Surrogate-model predictions

formula, theory, remark, work of separation [J/m²]
Sc2O2S(0001) (P63/mmc) on BAs(111)B (F-43m), ML-r2SCAN+rVV10, -, 1.29
B13C2(01-12) (R-3m) on ZrW2(110) (Fd-3m), ML-r2SCAN+rVV10, -, 5.05
YZn(111) (Pm-3m) on Na3OCl(100) (Pm-3m), ML-r2SCAN+rVV10, this method failed a lab check: work of separation, 1.94
SrSn(010) (Cmcm) on TlInTe2(110) (I4/mcm), ML-r2SCAN+rVV10, this method failed a lab check: work of separation, 0.92